ML-r2SCAN+rVV10 predicts that Cs2ThBr6 (Fm-3m) has a conduction-band effective mass of 8.6 m0. ML-r2SCAN+rVV10 gives Tl3CaHgTa3O14 (P2_1) a conduction-band effective mass of 0.39 m0. ML-r2SCAN+rVV10 gives Hg2BiInS5 (Cmc2_1) a conduction-band effective mass of 0.240 m0. ML-r²SCAN predicts that RaZnSi2As3H8 (P3m1) has a conduction-band effective mass of 0.43 m0.